# Surrogate-model predictions for real and hypothetical materials (not simulated directly)

[ML-DFT-r2SCAN] Mo4Zr3Pd [R-3m]: ρ0λ along the best axis = 11.0 ×10⁻¹⁶ Ω m²
[ML-DFT-r2SCAN] Sc6Ge [P-31m]: ρ0λ along the best axis = 25.4 ×10⁻¹⁶ Ω m²
[ML-DFT-r2SCAN] Ru8MoCr9V12Hf4 [P4/mmm]: ρ0λ along the best axis = 13.3 ×10⁻¹⁶ Ω m²
[ML-DFT-r2SCAN] Ni30Fe4Mn4ZrHf [P4/mmm]: ρ0λ along the best axis = 13.5 ×10⁻¹⁶ Ω m²